Approximate values from a learned model for real and hypothetical materials (not simulated directly).

ML-r2SCAN+rVV10 run on C12H16MnN6O2S2 (space group P-1) finished: hole effective mass mh* = 16 m_0